Approximate values from a learned model for materials that may not exist (not first-principles results).

According to ML-r2SCAN+rVV10 with HSE06 band edges, 1L-HfSe2 on a PtTe electrode (remark: this method failed a lab check) has an electron barrier height of 0.26 eV. At the ML-r2SCAN+rVV10 with HSE06 band edges level, 1L-MoSSe (S side down) on an Y (0001) electrode (remark: this method failed a lab check) shows an electron barrier height of 0.57 eV. According to ML-r2SCAN+rVV10 with HSE06 band edges, 1L-GaTe on a CoSi2 (111) electrode (remark: this method failed a lab check) has an electron barrier height of 1.27 eV. According to ML-r2SCAN+rVV10 with HSE06 band edges, 1L-BiOCl on an Os (0001) electrode (remark: this method failed a lab check) has an electron barrier height of -0.11 eV. At the ML-r2SCAN+rVV10 with HSE06 band edges level, 1L-SnO on a Ni (100) electrode (remark: this method failed a lab check) shows an electron barrier height of 1.87 eV. At the ML-r2SCAN+rVV10 with HSE06 band edges level, 1L-HfSe2 on a TiN (100) electrode (remark: this method failed a lab check) shows an electron barrier height of 0.14 eV. At the ML-r2SCAN+rVV10 with HSE06 band edges level, 1L-PtSe2 on an Os (0001) electrode (remark: this method failed a lab check) shows an electron barrier height of 1.14 eV. According to ML-r2SCAN+rVV10 with HSE06 band edges, 1L-PbI2 on a Pt3Sn (111) electrode (remark: this method failed a lab check) has an electron barrier height of 0.56 eV.